Machine-learning estimates, not calculations

According to surrogate HSE06, C in place of one Si atom paired with Te substituting for Si in 4H-SiC [P63mc] (remark: shallow levels aren't counted) has a thermodynamic +2/+1 level above the valence band of 1.96 eV.

According to estimated HSE06, a nearest-neighbor pair of a Na atom at an interstitial site and an In atom occupying a Ga site in wurtzite GaN has a binding energy (positive if they attract) (In_Ga(0) + Na_i(+1) → In_Ga–Na_i(+1)) of 0.07 eV.

At the ML-HSE06 level, a complex of substitutional Be on the Hf sublattice and C at an O site in monoclinic HfO2 [P21/c] shows a fixed-charge binding energy for Be_Hf(-2) + C_O(+4) → Be_Hf–C_O(+2) of 4.79 eV.

According to surrogate HSE06, F on As's site next to interstitial Li in zinc-blende GaAs (remark: shallow levels aren't counted) has a location of ε(+3/+1) above the valence band edge of 0.29 eV.

According to ML-estimated HSE06, interstitial Co next to interstitial Li in wurtzite AlN has a binding energy with pair and constituents neutral of 1.51 eV.

At the estimated HSE06 level, substitutional barium on the tungsten sublattice paired with an extra, interstitial beryllium atom in 2H-WS2 shows a neutral binding energy of 3 eV.

According to ML-estimated HSE06, a complex of a single Se atom replacing Si and interstitial Be at nearest-neighbour separation in Si-I has a binding energy (positive if they attract) (Se_Si(+1) + Be_i(0) → Se_Si–Be_i(+1)) of 0.79 eV.

At the surrogate r2SCAN level, Zr in interstitial configuration in the +2 charge state in C (diamond-cubic) shows a migration barrier of 2.58 eV.

According to estimated HSE06, a Cu_i interstitial beside an extra, interstitial Cu atom in α-Al2O3 has a binding energy of the neutral pair of 2.69 eV.

At the ML-estimated HSE06 level, the Te_O-Y_Zr complex in HfZrO4 [Pc] (an ordered alloy) (remark: shallow levels aren't counted) shows a ε(+5/+3) − E_V of 1.06 eV.

According to ML-predicted HSE06 hybrid DFT, the complex formed by a F interstitial and a vanadium interstitial in low quartz (SiO2) (remark: shallow levels aren't counted) has a transition level above valence band (+1/0) of 4.48 eV.

At the ML-HSE06 level, Lu on La's site next to interstitial H in hexagonal La2O3 [P-3m1] (remark: shallow levels aren't counted) shows a ε(+1/-1) above the valence band maximum of 3.42 eV.